Learned estimates of DFT results for known or invented materials (not calculations)

ML-r²SCAN+rVV10 run on amorphous Si0.81Ca0.19O0.962N0.565 (remark: a learned potential made the glass) finished: formation energy = -2.29 eV/atom
ML-r²SCAN+rVV10 run on amorphous Si50H29N14Ta7 (density 2.081 g/cm³) (remark: a learned potential made the glass) finished: formation energy = -0.19 eV/atom